Machine-learning estimates for materials that may not exist (not first-principles results)

formula	method	valence offset (film less substrate) [eV]
4H SiC(11-20)/CdCN2(01-12)	ML-r²SCAN+rVV10 with HSE06 band edges	0.8
Ca4P2O(001)/Na2Te(111)	ML-r²SCAN+rVV10 with HSE06 band edges	1.0
TiPtGe(110)/BaSnO3(110), fit 3	ML-r²SCAN+rVV10 with HSE06 band edges	2.8
Li2O(111)/Ba4Sb2O(001)	ML-r²SCAN+rVV10 with HSE06 band edges	-2.6
Fm-3m NaCl(110) on I4/mcm CsN3(101), fit 2	ML-r²SCAN+rVV10 with HSE06 band edges	-1.3
SrO(100)/ZnAl2O4(100), fit 2	ML-r²SCAN+rVV10 with HSE06 band edges	1.6
PtAs2(100)/InSe(0001) (P-6m2)	ML-r²SCAN+rVV10 with HSE06 band edges	0.4
R-3m AgScO2(0001) on F-43m BP(110)	ML-r²SCAN+rVV10 with HSE06 band edges	0.2
P-4m2 InGaAs2(100) [zincblende (110)] on I-42m Ag2BaGeS4(110)	ML-r²SCAN+rVV10 with HSE06 band edges	0.3
hexagonal MoS2(0001)/SrTiO3(100), fit 3	ML-r²SCAN+rVV10 with HSE06 band edges	1.2
Pm-3m BaZrO3(100) on P42/nmc HfO2(001)	ML-r²SCAN+rVV10 with HSE06 band edges	1.4
TaON(11-1)/AgInO2(01-12)	ML-r²SCAN+rVV10 with HSE06 band edges	-0.1